# Machine-learning estimates for possibly hypothetical materials

With ML-r2SCAN+rVV10, we obtain for AlInAs<sub>2</sub> (001) [P-4m2] [zincblende (100)] on a ZnSnF<sub>6</sub> (11-20) [R-3] substrate (remark: this method failed a lab check) a work of separation of 0.46 J/m².

With ML-r2SCAN, we obtain for the (20-21) WTa<sub>3</sub> surface [No. 194] a surface energy of 3.03 J/m².

With ML-r2SCAN, we obtain for BaAg<sub>2</sub>N<sub>2</sub> [No. 62] a plasma frequency of 2.85 eV.

With an ML model of a dielectric-dependent hybrid + SOC, we obtain for PbTiO3/SrZr0.25Sn0.75O3 on SrZr0.75Ge0.25O3(001) (remark: this method failed a lab check) an electron barrier from the first layer into the second of 1.42 eV.

With ML-r2SCAN+rVV10, we obtain for amorphous N63Zr37 oxynitride with 46% N (remark: a learned potential made the glass) a Young's modulus of 68 GPa.

Calculations on the Cd<sub>0.5625</sub>Zn<sub>0.4375</sub>Se–Ga<sub>0.3125</sub>Al<sub>0.6875</sub>Sb heterointerface, pseudomorphic on InP(110) with ML-HSE06 + SOC (remark: this method failed a lab check) yield a hole barrier from the first layer into the second of -1.59 eV.

With ML-r2SCAN+rVV10, we obtain for RbBa4P3O [I4/mcm] a mean lattice thermal conductivity with one isotope of each element at 300 K by the Boltzmann equation in r2SCAN of 1.23 W/(m K).

With ML-HSE06, we obtain for non-crystalline 75SiO<sub>2</sub>·25Sc<sub>2</sub>O<sub>3</sub> (remark: a learned potential made the glass) a predicted gap with tail states of 5.60 eV.

With ML-r2SCAN with HSE06's shift, we obtain for amorphous Al53Na47 oxide (remark: a learned potential made the glass; this method failed a lab check) a predicted Tauc gap of 4.67 eV.

Calculations on the (011) Ge<sub>2</sub>P<sub>2</sub>Se<sub>6</sub> surface [No. 14] (from the bulk band edges) with ML-HSE06 yield an ionization potential of 5.85 eV.

Calculations on Ba2PCl [R-3m] with ML-HSE06 yield a predicted band gap of 1.82 eV.

With ML-r2SCAN, we obtain for Sc<sub>12</sub>TaNb<sub>6</sub>V<sub>2</sub>Sn<sub>15</sub> [No. 160] an energy of formation of -0.52 eV per atom.

With ML-r2SCAN with HSE06's shift, we obtain for non-crystalline 80.2Ga<sub>2</sub>O<sub>3</sub>·19.8HfO<sub>2</sub> (remark: a learned potential made the glass; this method failed a lab check) a predicted Tauc gap of 3.70 eV.

Calculations on a stack of two Sr(OH)<sub>2</sub> monolayers with ML-r2SCAN+rVV10 (remark: this method failed a lab check) yield a work of separation of 0.477 J/m².

Calculations on Er2NiRhSb2 [P-4m2] with ML-r2SCAN+rVV10 (remark: 4f levels left out) yield a predicted band gap of 0.00 eV.

With ML-r2SCAN, we obtain for a dilute Mn solute in Sn (elemental tin) [No. 141] a heat of solution from its element of 0.54 eV.

With ML-r2SCAN, we obtain for 3C-SiC (001) contacted by MgAg an interface energy of 1.93 J/m².

Calculations on Mg<sub>2</sub>Zr<sub>3</sub>Mn<sub>13</sub>Al<sub>3</sub>O<sub>31</sub> [No. 2] with ML-r2SCAN+U yield a predicted band gap of 0.75 eV.

Calculations on non-crystalline 87.8ZnO·10.2SiO<sub>2</sub>·2In<sub>2</sub>O<sub>3</sub> with ML-r2SCAN+rVV10 (remark: a learned potential made the glass) yield a Young's modulus of 88 GPa.

Calculations on non-crystalline Si<sub>0.61</sub>Ca<sub>0.23</sub>B<sub>0.09</sub>Zr<sub>0.07</sub>O<sub>1.089</sub>N<sub>0.424</sub> with ML-r2SCAN+rVV10 (remark: a learned potential made the glass) yield a Young's modulus of 93 GPa.

Calculations on the Ga<sub>0.0625</sub>Al<sub>0.9375</sub>As–Ga<sub>0.5</sub>In<sub>0.5</sub>As heterointerface, pseudomorphic on GaAs(001) with ML-HSE06 + SOC (remark: this method failed a lab check) yield an electron barrier from the first layer into the second of -0.50 eV.

Calculations on LiMnP [No. 166] with ML-r2SCANh yield a predicted band gap of 1.40 eV.

With ML-r2SCAN, we obtain for the (0001) Ag<sub>3</sub>CuF<sub>8</sub> surface [No. 166] a surface energy of 0.38 J/m².

Calculations on non-crystalline 37.9Bi<sub>2</sub>O<sub>3</sub>·37.2ZrO<sub>2</sub>·24.8HfO<sub>2</sub> with ML-r2SCAN (remark: a learned potential made the glass) yield a static dielectric constant of 24.7.